Estimates for ideal, clean interfaces

## P-6m2 WN(10-12) on Pm-3m ZrIr3(100)
ML-r²SCAN+rVV10 results
work of separation per unit area: 6.26 J m-2

## Sr (111)/tetragonal zirconia-type ZrO2 (101) stack
ML-r²SCAN+rVV10 results
remark: this method failed a lab check: a work of adhesion's change between two substrates
interface separation energy: 0.94 J m-2

## Rh2O3 (100)/SrMoO4 (001) interface
ML-r²SCAN+rVV10 results
work of separation per unit area: 1.94 J m-2

## P4/nmm BaHI(001) on Pnnm OsSb2(101)
ML-r²SCAN+rVV10 results
work of separation per unit area: 0.51 J m-2

## Pd3S (001)/tetragonal MoO2 (100) interface
ML-r²SCAN+rVV10 results
work of separation per unit area: 1.08 J m-2

## FeAs2 (001)/K2PtS2 (011) interface
ML-r²SCAN+rVV10 results
work of separation per unit area: 0.69 J m-2

## Pm-3m CuAu3(100) on P4/mbm Ta3B2(100)
ML-r²SCAN+rVV10 results
work of separation per unit area: 3.86 J m-2

## Zr2Si (001)/ThGe (100) interface
ML-r²SCAN+rVV10 results
work of separation per unit area: 2.95 J m-2

## V (100)/Mo3Si (100) interface
ML-r²SCAN+rVV10 results
work of separation per unit area: 5.17 J m-2

## Re (0001)/TaB (111) stack
ML-r²SCAN+rVV10 results
remark: this method has passed no lab check, and failed one on pairs that react
interface separation energy: 5.12 J m-2

## Ti2GaN (0001)/Sr2B2O5 (101) interface
ML-r²SCAN+rVV10 results
remark: this method failed a lab check: work of separation
work of separation per unit area: 0.63 J m-2

## fcc Co (100)/FeAl6 (111) interface
ML-r²SCAN+rVV10 results
work of separation per unit area: 4 J m-2

## Sr3V2O8 (01-12)/LaCrO3 (001) interface
ML-r²SCAN+rVV10 results
work of separation per unit area: 1.6 J m-2

## Fd-3m LiZn(111) on R-3 SbI3(0001)
ML-r²SCAN+rVV10 results
remark: this method failed a lab check: work of separation
work of separation per unit area: 1.16 J m-2

## CoGe (100)/Ta3Al2C (100) interface
ML-r²SCAN+rVV10 results
work of separation per unit area: 3.52 J m-2

## V3B4 (001)/MoSi2 (101) interface
ML-r²SCAN+rVV10 results
work of separation per unit area: 4.62 J m-2

## Hf (0001)/WB (112) stack
ML-r²SCAN+rVV10 results
remark: this method has passed no lab check, and failed one on pairs that react
interface separation energy: 4.76 J m-2

## Pt (111)/Mo3Te4 (01-12) interface
ML-r²SCAN+rVV10 results
work of separation per unit area: 1.51 J m-2

## V3B4 (112)/hexagonal CdSe (10-10) interface
ML-r²SCAN+rVV10 results
remark: this method failed a lab check: work of separation
work of separation per unit area: 1.37 J m-2

## NiAl (110)/As (0001) interface
ML-r²SCAN+rVV10 results
work of separation per unit area: 0.93 J m-2

## Cmcm TiSi2(010) on Fm-3m TaC(100)
ML-r²SCAN+rVV10 results
work of separation per unit area: 2.66 J m-2

## CuS2 (110)/CdTe (110) interface
ML-r²SCAN+rVV10 results
remark: this method failed a lab check: work of separation
work of separation per unit area: 0.34 J m-2

## YbIn (111)/c-BN (111)B interface
ML-r²SCAN+rVV10 results
remark: this method failed a lab check: work of separation
work of separation per unit area: 2.41 J m-2

## Fm-3m NiSi2(110) on Fm-3m PtIn2(110)
ML-r²SCAN+rVV10 results
work of separation per unit area: 1.93 J m-2

## MnAl (001)/TbMg (111) interface
ML-r²SCAN+rVV10 results
work of separation per unit area: 2.64 J m-2

## Y(0001) on CeO2(111) (fluorite structure)
ML-r²SCAN+rVV10 results
remark: this method failed a lab check: a work of adhesion's change between two substrates
interface separation energy: 3.07 J m-2

## P42/nmc HfO2(001) on Pna21 BiInO3(110)
ML-r²SCAN+rVV10 results
work of separation per unit area: 1.05 J m-2

## ScB2 (11-20)/TbHg (110) interface
ML-r²SCAN+rVV10 results
work of separation per unit area: 3.07 J m-2

## Fm-3m NaBr(100) on Fm-3m RbF(100)
ML-r²SCAN+rVV10 results
work of separation per unit area: 0.22 J m-2

## K(110) on N-ended Ti3AlN(001) (antiperovskite structure)
ML-r²SCAN+rVV10 results
remark: this method has passed no lab check, and failed one on pairs that react
interface separation energy: 0.67 J m-2

## IrO2 (100)/HfO2 (010) (Pbca) interface
ML-r²SCAN+rVV10 results
remark: this method failed a lab check: work of separation
work of separation per unit area: 2.62 J m-2

## Yb (110)/hexagonal MoTe2 (0001) interface
ML-r²SCAN+rVV10 results
remark: this method failed a lab check: work of separation
work of separation per unit area: 0.99 J m-2